Within ML-r2SCAN with HSE06 band edges, Sn on the Sr site (SnSr) in SrSn₂O₅ (space group Pbam, No. 55) (remark: further charges may be stable) is found to have a transition level above valence band (0/-1) of 3.8 eV.

Cr on In's site in In2O3 (space group Ia-3) was studied in ML-DFT-HSE06 (remark: further charges may be stable), where its transition level above valence band (0/-1) equals 3.2 eV.

The O vacancy (VO) in TiGeO₄ (space group F4̄3m, No. 216) was studied in ML-DFT-HSE06 (remark: further charges may be stable), where its transition level above valence band (0/-1) equals 5.1 eV.

Within ML-r2SCAN with HSE06 band edges, Ta on Ga's site in HgGa4P4Se (space group R3m) (remark: further charges may be stable) is found to have a transition level above valence band (0/-1) of 1.5 eV.

C on Se's site in Mg2ZnSe2S (space group Cmc21) was studied in ML-DD-RSH-CAM (remark: further charges may be stable), where its transition level above valence band (0/-1) equals 2.2 eV.

Within ML-DFT-HSE06, Sr on the In site (Sr_In) in Sr₂InVO₆ (space group C2/m, No. 12) (remark: further charges may be stable) is found to have a transition level above valence band (0/-1) of 0.7 eV.

Within ML-DFT-HSE06, a La interstitial (Laᵢ) in t-LaNbO₄ (remark: further charges may be stable) is found to have a transition level above valence band (0/-1) of 4.9 eV.

Within ML-r2SCAN with HSE06 band edges, the P vacancy (VP) in FeP₄ (space group P2₁/c, No. 14) (remark: further charges may be stable) is found to have a transition level above valence band (0/-1) of 1.2 eV.

Ag vacancy in AgInSe2 (space group I-42d) was studied in ML-DFT-HSE06 (remark: further charges may be stable), where its transition level above valence band (0/-1) equals 0.0 eV.

Sb vacancy in Na2LiAlSb2 (space group Ibam) was studied in ML-r2SCAN+rVV10 with HSE06 band edges (remark: further charges may be stable), where its transition level above valence band (0/-1) equals 1.1 eV.

Within ML-r2SCAN with HSE06 band edges, a C-for-O substitution (CO) in BaO (space group Fm3̄m, No. 225) (remark: further charges may be stable) is found to have a transition level above valence band (0/-1) of 2.7 eV.

Interstitial F in Ni(AsF6)F (space group P-1) was studied in ML-DFT-HSE06 (remark: further charges may be stable), where its transition level above valence band (0/-1) equals 2.4 eV.

Within ML-DFT-HSE06, Si on the S site (SiS) in HgSiS₃ (space group R3̄c, No. 167) (remark: further charges may be stable) is found to have a transition level above valence band (0/-1) of 1.6 eV.

A Zn-for-Ga substitution (ZnGa) in GaAs (space group P6₃mc, No. 186) was studied in ML-r2SCAN with HSE06 band edges (remark: further charges may be stable), where its transition level above valence band (0/-1) equals 0.0 eV.

An As-for-Se substitution (AsSe) in CuZnGaSe₃ (space group Cm, No. 8) was studied in ML-DFT-HSE06 (remark: further charges may be stable), where its transition level above valence band (0/-1) equals 0.2 eV.

Within ML-DFT-HSE06, a vanadium-for-La substitution in La₄Si₂O₇Se₃ (space group I4₁/amd, No. 141) (remark: further charges may be stable) is found to have a transition level above valence band (0/-1) of 0.9 eV.

Se on P's site in ZnP2 (space group P43212) was studied in ML-r2SCAN with HSE06 band edges (remark: further charges may be stable), where its transition level above valence band (0/-1) equals 1.7 eV.

Within ML-r2SCAN with HSE06 band edges, C on N's site in SrSi7N10 (space group Pc) (remark: further charges may be stable) is found to have a transition level above valence band (0/-1) of 1.9 eV.

Mo on Be's site in BeCl2 (space group Ibam) was studied in ML-r2SCAN+rVV10 with HSE06 band edges (remark: further charges may be stable), where its transition level above valence band (0/-1) equals 6.0 eV.

N on O's site in Mg3Al14O24 (space group Cm) was studied in ML-DFT-HSE06 (remark: further charges may be stable), where its transition level above valence band (0/-1) equals 1.6 eV.

Within ML-DFT-HSE06, the O vacancy (VO) in K₂IrO₃ (space group P6₃mc, No. 186) (remark: further charges may be stable) is found to have a transition level above valence band (0/-1) of 2.0 eV.

Within ML-r2SCAN with HSE06 band edges, an Al-for-Si substitution (AlSi) in ordered Mg₀.₅Cd₀.₅SiP₂ (space group P2₁, No. 4) (remark: further charges may be stable) is found to have a transition level above valence band (0/-1) of 0.1 eV.

Within ML-DFT-HSE06, a W-for-Ta substitution (WTa) in SrScMgTaO₆ (space group Pc, No. 7) (remark: further charges may be stable) is found to have a transition level above valence band (0/-1) of 4.5 eV.

Within ML-r2SCAN with HSE06 band edges, a S-for-F substitution (SF) in Ag₂HfF₆ (space group P6̄2m, No. 189) (remark: further charges may be stable) is found to have a transition level above valence band (0/-1) of 2.5 eV.

A Br interstitial (Brᵢ) in Fr₄RbBr₅ (space group Immm, No. 71) was studied in ML-r2SCAN+rVV10 with HSE06 band edges (remark: further charges may be stable), where its transition level above valence band (0/-1) equals 1.7 eV.

A N-for-Te substitution (NTe) in Sr₂MgTeO₆ (space group C2/m, No. 12) was studied in ML-r2SCAN with HSE06 band edges (remark: further charges may be stable), where its transition level above valence band (0/-1) equals 1.9 eV.

Sr vacancy in SrSiO3 (space group C2/c) was studied in ML-DFT-HSE06 (remark: further charges may be stable), where its transition level above valence band (0/-1) equals 1.1 eV.

A Mg-for-Y substitution (MgY) in YAl₇N₈ (space group Cm, No. 8) was studied in ML-DD-RSH-CAM (remark: further charges may be stable), where its transition level above valence band (0/-1) equals 1.4 eV.

Within ML-DFT-HSE06, Sn vacancy in Sc10Mn2Sn3S20 (space group Pca21) (remark: further charges may be stable) is found to have a transition level above valence band (0/-1) of 0.2 eV.

Within ML-r2SCAN+rVV10 with HSE06 band edges, the N vacancy (VN) in C₂₀H₁₆N₄O₄ (space group P1̄, No. 2) (remark: further charges may be stable) is found to have a transition level above valence band (0/-1) of 2.6 eV.

The Si vacancy (VSi) in ordered CdSn₀.₅Si₀.₅P₂ (space group I4̄, No. 82) was studied in ML-r2SCAN with HSE06 band edges (remark: further charges may be stable), where its transition level above valence band (0/-1) equals 1.8 eV.

Within ML-r2SCAN with HSE06 band edges, the F vacancy (VF) in BaBeF₄ (space group Pnma, No. 62) (remark: further charges may be stable) is found to have a transition level above valence band (0/-1) of 8.5 eV.